Q: What does ML-r²SCAN, from the Fermi surface give for Ba₃Al₂Ga₄Si₆ (C2/m)?
A: The mean plasma frequency is 2.33 eV.